ML estimates for materials that may not exist (not calculations).

We ran ML-r²SCAN on CaZrNi8B2 (P6/mmm) and found that its shear modulus is 85 GPa. When TiRu4Al3 (P3121) is calculated with ML-r²SCAN, the shear modulus is 111 GPa. We ran ML-r2SCAN+rVV10 on CaCd7In16Se2S14O16 (P-1) and found that its shear modulus is 25 GPa. When PdSe3 (Pm) is calculated with ML-r2SCAN+rVV10, the shear modulus is 17 GPa. We ran ML-r²SCAN on YGa2Ge2 (P-3m1) and found that its shear modulus is 26 GPa. When TaRhIr2 (P4/mmm) is calculated with ML-r²SCAN, the shear modulus is 205 GPa. When Ta6NbCo6 (R-3m) is calculated with ML-r²SCAN, the shear modulus is 100 GPa. When La2TlGa (P4/mmm) is calculated with ML-r²SCAN, the shear modulus is 23 GPa.